According to ML-r2SCAN, amorphous Si16N66H18 at 1.987 g/cm³ (remark: a learned potential made the glass) has a static dielectric constant of 5.11.